ML-r2SCAN+rVV10 gives Ca3Ge9Sb4Cl12 (space group No. 221) (remark: without LO-TO splitting) a top optical phonon of 305 cm-1. ML-r²SCAN predicts that Hf2SiPt4O14 (space group No. 31) (remark: without LO-TO splitting) has a top optical phonon of 843 cm-1. ML-r²SCAN predicts that Rb8Pa3Au4F35 (space group No. 2) (remark: without LO-TO splitting) has a top optical phonon of 643 cm-1. ML-r²SCAN predicts that Li3NbTe3O (space group Pmn21) (remark: without LO-TO splitting) has a top optical phonon of 779 cm-1. ML-r²SCAN gives Mg2Tl3Ge2O8F5 (space group No. 32) (remark: without LO-TO splitting) a top optical phonon of 777 cm-1. ML-PBE0 predicts that Sc6Si10O29 (space group No. 5) (remark: without LO-TO splitting) has a top optical phonon of 1207 cm-1. ML-r²SCAN gives La2Ge3N4 (space group P-421m) (remark: without LO-TO splitting) a top optical phonon of 712 cm-1. ML-B3LYP predicts that Ba3Nb5O14N (space group No. 3) (remark: without LO-TO splitting) has a top optical phonon of 980 cm-1. ML-r²SCAN gives Tb3SbO7 (space group Cmcm) (remark: without LO-TO splitting) a top optical phonon of 799 cm-1. ML-HSE06 predicts that BaZn2(AsO4)2 (space group R-3m) (remark: without LO-TO splitting) has a top optical phonon of 909 cm-1. ML-r2SCAN+U predicts that C13H18O6 (space group No. 5) (remark: without LO-TO splitting) has a top optical phonon of 3248 cm-1. ML-HSE06 predicts that Y2Sn2Se5 (space group No. 164) (remark: without LO-TO splitting) has a top optical phonon of 209 cm-1. ML-r²SCAN gives Co21Sb2B6 (space group No. 225) (remark: without LO-TO splitting) a top optical phonon of 574 cm-1. ML-r²SCAN gives Cd4Cu3B12Te3H12I3 (space group No. 9) (remark: without LO-TO splitting) a top optical phonon of 2671 cm-1. ML-r²SCAN gives OsV2 (space group No. 58) (remark: without LO-TO splitting) a top optical phonon of 327 cm-1. ML-r²SCAN predicts that Sc6Ga2B (space group No. 225) (remark: without LO-TO splitting) has a top optical phonon of 498 cm-1. ML-r2SCAN+rVV10 predicts that Pb(OH)2·H2O (space group No. 26) (remark: without LO-TO splitting) has a top optical phonon of 3775 cm-1. ML-r²SCAN predicts that LiCaAl3N4 (space group No. 88) (remark: without LO-TO splitting) has a top optical phonon of 871 cm-1. ML-r²SCAN gives KMgBO3 (space group No. 12) (remark: without LO-TO splitting) a top optical phonon of 1344 cm-1. ML-r²SCAN gives Y2SiO5 (space group No. 62) (remark: without LO-TO splitting) a top optical phonon of 979 cm-1. ML-r²SCAN predicts that AlTa3O9 (space group No. 15) (remark: without LO-TO splitting) has a top optical phonon of 1016 cm-1. ML-r²SCAN gives SrPdP (space group P-6m2) (remark: without LO-TO splitting) a top optical phonon of 294 cm-1. ML-r²SCAN gives NaCaScSi2O7 (space group P21/m) (remark: without LO-TO splitting) a top optical phonon of 1072 cm-1. ML-r2SCAN+rVV10 predicts that LaAgTeS (space group R-3m) (remark: without LO-TO splitting) has a top optical phonon of 253 cm-1.